Properties predicted by machine learning for materials that may not exist (not calculations).

We ran ML-DFT (r2SCAN) on Al4Si4Ni2PdRh (Pm) and found that its free-carrier plasma frequency is 4.60 eV. When Pd4Mg9Sc11 (No. 65) is calculated with ML-DFT (r2SCAN), the bulk modulus K is 62 GPa.